Machine-learning estimates, not calculations

Compound & Functional & Remark & Work of separation per unit area [J/m²] \\
\hline
hexagonal praseodymium(0001) deposited on tetragonal pentatantalum trisilicide (110) & ML-predicted r2SCAN+rVV10 & - & 3.08 \\
cubic TbZn(110) deposited on trigonal CaZn2As2(0001) & ML-predicted r2SCAN+rVV10 & this method failed a lab check: work of separation & 1.73 \\
Pnma IrGe(101) on Pmmn CuTe(001) & ML-predicted r2SCAN+rVV10 & - & 0.75 \\
monoclinic niobium diantimonide (20-1) deposited on tetragonal hafnium oxide (001) & ML-predicted r2SCAN+rVV10 & this method failed a lab check: work of separation & 0.83 \\